Ni9In2Ge (P4/mmm)
functional: ML-r²SCAN
ħω_p (max): 3.21 eV